Estimated by a model fitted to DFT

estimated r²SCAN+rVV10 run on trigonal BaSb₂O₆(101̄2) with a cubic LaN(100) overlayer finished: separation work = 1.48 J/m^2
estimated r²SCAN+rVV10 run on hexagonal Ta₃AlC₂(0001) with a trigonal Ti₆O(0001) overlayer finished: separation work = 5.22 J/m^2
estimated r²SCAN+rVV10 run on trigonal CaCd₂P₂(101̄1) with a hexagonal Ru(101̄0) overlayer (remark: this method failed a lab check: work of separation) finished: separation work = 2.39 J/m^2
estimated r²SCAN+rVV10 run on cubic ZnSe(110) with a cubic SrTl(110) overlayer (remark: this method failed a lab check: work of separation) finished: separation work = 1.07 J/m^2
estimated r²SCAN+rVV10 run on Fd-3m Ti2C(110) on P63/mmc NbSe2(0001) finished: separation work = 2.68 J/m^2
estimated r²SCAN+rVV10 run on cubic BaSe(100) with a tetragonal Ta₄N₅(001) overlayer (remark: this method failed a lab check: work of separation) finished: separation work = 1.04 J/m^2
estimated r²SCAN+rVV10 run on monoclinic Co₂Al₉(001) with an orthorhombic SrSn(001) overlayer finished: separation work = 1.57 J/m^2
estimated r²SCAN+rVV10 run on bcc Li(110) with a rhombohedral Pd₂₀Te₇(112̄0) overlayer finished: separation work = 2.32 J/m^2